Approximate values: calculated results with some random noise added.

The approximate r2SCAN+rVV10 with HSE06 band edges data give the ΦBn for the monoclinic Pd7Se2(001)/cubic Ge(110) contact (remark: this method failed a lab check: a barrier's change between two metals on one substrate) as about 1.0 eV.
As for Pm-3m LaAlO3(110) on P21/m HfSe3(001), the separation work with approximate r2SCAN+rVV10 comes out at about 0.4 J/m2.
System: a CdS/MgSe0.6875S0.3125 heterostructure, coherently strained to (001)-oriented InP; functional: approximate HSE06 + SOC; CBM of MgS0.3125Se0.6875 relative to CdS: about 1.23 eV.
For the VBM of PtSSe relative to WTeSe for the WTeSe/PtSSe vdW heterojunction (remark: this method failed a lab check: barrier for holes), the approximate r2SCAN+rVV10 with HSE06 band edges value is -0.42 eV.
The approximate hybrid DFT (HSE06) value of the 3D migration barrier for N migration by the interstitial mechanism in BeO (P63mc, wurtzite, charge -1) is 2.01 eV.
For I4/mmm K2HgO2(101) on P63mc AlN(11-20), the VBM of K2HgO2 relative to AlN expected from approximate r2SCAN+rVV10 with HSE06 band edges is -1.4 eV.
With the approximate DFT (r2SCAN) functional, the impurity energy at the interface relative to the Ge interior for tellurium occupying Ge or Si lattice sites at the interface of germanium on (110)-oriented silicon (sheet concentration of 0.8×10¹⁴ atoms/cm²) works out to about 0.03 eV.
If approximate hybrid DFT (HSE06) is used for O on C's site next to Sn on C's site in C (Fd-3m), the resulting (2+/1+) level relative to the valence band maximum is -0.34 eV.
Within approximate hybrid DFT (HSE06), the pairing energy (neutral pair from neutral constituents, isolated defects minus complex) for a C-on-O substitution adjacent to an In-on-Hf substitution (C_O–In_Hf) in monoclinic hafnium oxide comes to about 3.66 eV.
Using approximate DFT (r2SCAN), we find that the bulk-to-interface segregation energy ΔE_seg (AlN bulk reference) for substitutional C on the N site at the AlN/GaN(0001) interface (sheet concentration of 2.85×10¹⁴ atoms/cm²) is -1.20 eV.
With the approximate hybrid DFT (HSE06) functional, the pairing energy (neutral pair from neutral constituents, isolated defects minus complex) for a Ca-on-Hf substitution adjacent to a Sr-on-Hf substitution (Ca_Hf–Sr_Hf) in monoclinic hafnium oxide (remark: the host may rearrange around Ca_Hf–Sr_Hf(0); the host may rearrange around Ca_Hf(0); the host may rearrange around Sr_Hf(0)) works out to 0.6 eV.
The approximate r2SCAN+rVV10 with HSE06 band edges prediction for the ΦBp of P4/mmm SrNb4O6(001) on P21/m TiS3(001) (remark: this method failed a lab check: a barrier's change between two metals on one substrate) is 0.35 eV.
The (0/1-) level relative to the valence band maximum obtained with approximate DFT (r2SCAN) for a Sc-on-Si substitution adjacent to a vanadium-on-Si substitution in 4H-silicon carbide (P63mc, No. 186) is 1.2 eV.
In this work, the bulk-to-interface segregation energy ΔE_seg (Si0.5Ge0.5 bulk reference) for C incorporated on Ge or Si sites at the boundary between the Si0.5Ge0.5 layer and the underlying Si(111) (sheet concentration of 1.95×10¹⁴ atoms/cm²) (remark: the alloy is an ordered stand-in) at the approximate hybrid DFT (HSE06) level is about -0.20 eV.
The VBM of GeTe relative to Mg2Sn obtained with approximate r2SCAN+rVV10 with HSE06 band edges for Fm-3m GeTe(111) on Fm-3m Mg2Sn(111) is about 0.31 eV.
In the approximate DFT (r2SCAN) description of an As-on-Te substitution adjacent to H in an interstitial position (As_Te–H_i) in sphalerite-type cadmium telluride, the pairing energy (As_Te (q = -1) + H_i (q = +1) ⇌ (As_Te-H_i) (q = 0), isolated defects minus complex) is 0.91 eV.
If approximate DFT (r2SCAN) is used for migration of the Si_Nb–v_Nb pair in bcc niobium, the resulting impurity-vacancy binding energy (positive for attraction) is about 0.5 eV.
